RaCa₂Mg₄Si₂B₆O₂₀ [P3̄] by ML-GW (G₀W₀@r²SCAN) => predicted energy gap 8.75 eV
MnScAlSe₄ [P3m1] by ML-HSE06 => predicted energy gap 1.07 eV